{"compound": "ZnRb2GeO4", "space_group": "C2/c", "method": "ML-r2SCAN meta-GGA", "centre of the most intense infrared absorption band [cm-1]": 713}